Crystal, Theory, Remark, Result
"Ga0.125In0.875P–Ga0.875In0.125As heterointerface, (001) orientation, at the in-plane lattice constant of AlAs", ML-HSE06+SOC, this method failed a lab check, VBO (In0.875Ga0.125P − In0.125Ga0.875As) -0.38 eV
"Ga0.9375In0.0625As–AlP0.4375As0.5625 heterointerface, (001) orientation, at the in-plane lattice constant of Al0.75Ga0.25P", ML-HSE06+SOC, this method failed a lab check, VBO (In0.0625Ga0.9375As − AlAs0.5625P0.4375) 0.92 eV
"Ga0.625In0.375As–Hg0.0625Cd0.75Mg0.1875Se heterointerface, (001) orientation, at the in-plane lattice constant of ZnTe", ML-HSE06+SOC, this method failed a lab check, VBO (In0.375Ga0.625As − Hg0.0625Cd0.75Mg0.1875Se) 1.03 eV
"Zn0.1875Cd0.8125Se0.5625Te0.4375–Al0.5625In0.4375Sb heterointerface, (001) orientation, at the in-plane lattice constant of In0.875Al0.125As", ML-HSE06+SOC, this method failed a lab check, VBO (Zn0.1875Cd0.8125Se0.5625Te0.4375 − In0.4375Al0.5625Sb) -0.96 eV
"Ga0.125Al0.875Sb–Ga0.6875In0.3125Sb heterointerface, (001) orientation, at the in-plane lattice constant of InP", ML-HSE06+SOC, this method failed a lab check, VBO (Al0.875Ga0.125Sb − In0.3125Ga0.6875Sb) -0.50 eV
"CdSe–Ga0.9375In0.0625Sb heterointerface, (001) orientation, at the in-plane lattice constant of GaSb", ML-HSE06+SOC, this method failed a lab check, VBO (CdSe − In0.0625Ga0.9375Sb) -1.44 eV
"CdS0.375Se0.5625Te0.0625–In0.5Ga0.5As0.6875Sb0.3125 heterointerface, (001) orientation, at the in-plane lattice constant of GaSb", ML-HSE06+SOC, this method failed a lab check, VBO (CdS0.375Se0.5625Te0.0625 − In0.5Ga0.5As0.6875Sb0.3125) -1.11 eV
"Hg0.5625Zn0.4375S0.5Se0.5–Ga0.8125In0.1875As heterointerface, (001) orientation, at the in-plane lattice constant of InP", ML-HSE06+SOC, this method failed a lab check, VBO (Hg0.5625Zn0.4375S0.5Se0.5 − In0.1875Ga0.8125As) -0.67 eV
"In0.25Al0.6875Ga0.0625As0.75P0.25–Al0.6875In0.3125As heterointerface, (001) orientation, at the in-plane lattice constant of InP", ML-HSE06+SOC, this method failed a lab check, VBO (In0.25Al0.6875Ga0.0625As0.75P0.25 − In0.3125Al0.6875As) -0.03 eV
"Ga0.6875In0.3125P–In0.25Al0.6875Ga0.0625As0.375P0.625 heterointerface, (001) orientation, at the in-plane lattice constant of GaSb", ML-HSE06+SOC, this method failed a lab check, VBO (In0.3125Ga0.6875P − In0.25Al0.6875Ga0.0625As0.375P0.625) 0.24 eV
"Al0.3125Ga0.6875As0.4375Sb0.5625–GaSb0.5As0.5 heterointerface, (110) orientation, at the in-plane lattice constant of AlAs0.5Sb0.5", ML-HSE06+SOC, this method failed a lab check, VBO (Al0.3125Ga0.6875As0.4375Sb0.5625 − GaAs0.5Sb0.5) -0.09 eV
Hg0.6875Mg0.3125Se/ZnTe on CdS0.125Se0.875(110), ML-HSE06+SOC, this method failed a lab check, VBO (Hg0.6875Mg0.3125Se − ZnTe) -0.53 eV
Hg0.625Mg0.375Se/AlAs0.1875Sb0.8125 on InAs0.8125Sb0.1875(001), ML-HSE06+SOC, this method failed a lab check, VBO (Hg0.625Mg0.375Se − AlAs0.1875Sb0.8125) -0.77 eV
"InAs–Mg0.5625Hg0.4375Se heterointerface, (110) orientation, at the in-plane lattice constant of GaSb", ML-HSE06+SOC, this method failed a lab check, VBO (InAs − Hg0.4375Mg0.5625Se) 0.89 eV
In0.0625Al0.9375As/In0.875Al0.125P on Ge(110), ML-HSE06+SOC, this method failed a lab check, VBO (In0.0625Al0.9375As − In0.875Al0.125P) -0.09 eV
"InSb0.125As0.875–CdS0.6875Se0.125Te0.1875 heterointerface, (001) orientation, at the in-plane lattice constant of InAs", ML-HSE06+SOC, this method failed a lab check, VBO (InAs0.875Sb0.125 − CdS0.6875Se0.125Te0.1875) 0.86 eV